Surrogate-model predictions for real and hypothetical materials (not calculations).

Zr4PdAu (I422), (310) surface plane by ML-r²SCAN => surface energy 1.77 J/m²
Mg3AuAl3Ge2 (P-62m), (10-10) surface plane by ML-r²SCAN => work function 3.65 eV